## trigonal Zr2Be9ZnB3Pd3 (P-3)
ML-DFT-PBEsol results
bulk modulus B: 159 GPa

## I4/m Ti5Te4(100)/F-43m ZnS(110)
ML-r²SCAN+rVV10 with HSE06 band edges results
remark: this method failed a lab check
E_c − E_F at the interface: 0.84 eV

## Li2SiO3(100) covered by Co(0001)
ML-r²SCAN+rVV10 results
remark: this method failed a lab check
W_sep: 0.56 J/m²

## amorphous HfO2–crystalline MoBa interface, interfacial oxygen 7 nm⁻²
ML-DFT-r2SCAN results
remark: a learned potential made the glass; this method failed a lab check
effective gate work function φ_m,eff: 3.29 eV

## (Nb2O5)0.294(SrO)0.529(Al2O3)0.176 glass
ML-r²SCAN+rVV10 results
remark: a learned potential made the glass
energy of formation: -3.15 eV atom⁻¹

## tetragonal NaMg2AlTe4 (I-42m), interstitial hydrogen
an ML model of the study of a defect (r²SCAN+rVV10, against HSE06's band edges) results
remark: further charges may be stable
formation energy of the defect with the Fermi level at mid-gap, under growth conditions that favour it: 1.70 eV

## monoclinic NaSi (C2/c), phosphorus atom occupying a silicon lattice site
ML-DD-RSH-CAM results
remark: further charges may be stable
charge-state transition level (+1/0) referenced to the VBM: 1.36 eV

## tetragonal Cu2GaAlSe4 (I-42m), interstitial phosphorus, at the defect's most favorable μ limit
ML-r²SCAN with HSE06 band edges results
remark: further charges may be stable
ΔH_f (E_F = E_VBM + E_g/2): 2.87 eV

## Mg3WN4 (Pmn21), Si on Mg's site, in the growth that favours it most
ML-r²SCAN with HSE06 band edges results
remark: further charges may be stable
ΔH_f (E_F = E_VBM + E_g/2): 2.00 eV

## Cd2RbAlS4 (I-42m)
ML-r²SCAN, without spin-orbit coupling, over all directions results
effective mass of electrons: 0.262 m0

## tetragonal Li2MgSnS4 (I-4)
ML-DFT-r2SCAN results
electronic dielectric constant: 4.22

## monoclinic TiNb2B3 (Cm)
ML-r²SCAN, quasi-harmonic to first order results
r²SCAN orientation-averaged coefficient of linear thermal expansion at 300 K: 5.3 ppm/K